Estimates, from a fitted model

compound | ML-estimated indentation hardness [HV]
HfNbTaTiZrSi5 = 1099
Dy₂Cs₅Cl₁₁ = 59
Rh₃NdSi = 502
In₆Y = 109
AlMn2 (I4/mcm) = 690
Ti₀.₉₃Nb₀.₀₈₉₃V₀.₀₀₄₇Al₀.₉₇₆ = 452
Au0.85Cu0.15 = 151
ErSi₄Os = 1043
CoLiCa₂Si₂ = 524
Ti₀.₄₅Zn₀.₅₅Ge (Fm-3m, no. 225) = 437
C2Se3O12 = 241
Nb₂TaN₃ = 2316
SnB = 826
AgErSrS₃ = 232
BH₄IO₄ (Pnma, no. 62) = 143
Ti₀.₇₄Zr₀.₂₆Ga₂ = 429
Zr5Ni4Al = 807
YbMg2Se2 = 287
SmS2 = 360
Ga₅Ba₂As₅ = 339
Fe₆Nb₇ = 1254
Pd3Al = 354
MnGe₀.₀₃Si₀.₉₇ = 1192
GaVNbTiTm = 539
SrMg2GeO5 = 822
Ir₃ZrSc = 875
CuBaGe = 311
Fe₂.₀₁Mn₀.₀₃W₂.₈₉₀₆Te₀.₀₈₉₄O₈ = 786
Zn₃GdP₃ = 478
TaC₂ = 3173
Nb₂C₂₅ = 4183
Cu₁₂Ru = 371